Machine-learning estimates, not calculations

hexagonal La2O3 (P-3m1), N atom occupying an O site paired with a Cl atom at an interstitial site by ML-HSE06 → binding energy (attraction positive) for N_O(+2) + Cl_i(+1) → N_O–Cl_i(+3) 0.71 eV
2H-WSe2 (P63/mmc), one H atom in an interstitial position directly beside one Te atom in place of a host Se atom by ML-predicted HSE06 → neutral-state association energy -0.15 eV
zinc-blende GaP (F-43m), hafnium in place of one gallium atom next to a F_i interstitial by ML-estimated HSE06 → energy lowering upon pairing, Hf_Ga(+1) + F_i(+1) → Hf_Ga–F_i(+2) 0.05 eV
alpha-Al2O3 (R-3c), O_Al substitution paired with an extra, interstitial Mn atom by estimated HSE06 → binding energy for O_Al(-3) + Mn_i(0) → O_Al–Mn_i(-3) 3.81 eV